Estimates only: a machine-learned model predicted what each named method would give, and no value below is a calculation or measurement. Some random noise has been added.

Checked the ML-HSE06 neutral-interstitial binding energy for interstitial Sc bound to the Be3V cluster in silicon and got 3.20 eV.
The interstitial binding energy (relative to the existing neutral cluster and a distant neutral interstitial, positive if bound) that ML-HSE06 assigns to the complex formed when an interstitial Au atom joins a single Bi3V defect in germanium is 2.0 eV.
Within ML-HSE06, the neutral-state binding energy for substitutional Bi on the Si site paired with Hf at an interstitial site at nearest-neighbour distance in SiGe (F-43m) comes to 0.6 eV.
In ML-HSE06, the binding energy (drop in energy from two distant neutral defects to one neutral pair) associated with a complex of the N_i defect and Co substituting for Si at nearest-neighbour separation in SiGe (F-43m) is 1.4 eV.
The short answer is that the ML-HSE06 total association energy (energy released when the vacancy and all dopants come together, all species neutral) for the Te3MgV complex in Si is 10.0 eV.
Next is the first-neighbour pair formed by an interstitial Co atom and substitutional Ba on the Si site in SiGe (F-43m), where ML-HSE06 puts the binding energy (energy released when two neutral defects form a neutral pair) at 2.2 eV.
For a system consisting of Be on the Ge sublattice in the first coordination shell of Te on a host lattice site in Ge, the ML-HSE06 binding energy (drop in energy from two distant neutral defects to one neutral pair) is 2.2 eV.
If ML-HSE06 is used for a single BTe3V defect in Si, the resulting total association energy (energy released when the vacancy and all dopants come together, all species neutral) is 9.4 eV.
With the ML-HSE06 functional, the pair binding energy (neutral charge states, negative if unbound) for the Hf_i defect directly beside W occupying one Si site in SiGe, ordered as zinc blende (the real alloy is random) works out to 2.09 eV.
In the case of interstitial B held at a cluster of two Bi substituted next to a vacancy in Si, the interstitial detachment energy (cost of moving the added interstitial far from the cluster, all species neutral) from ML-HSE06 is 5.19 eV.
The predicted total association energy (energy released when the vacancy and all dopants come together, all species neutral) for a monovacancy with two Sb and two Mg substituted in its first shell in silicon, using ML-HSE06, is 7.01 eV.
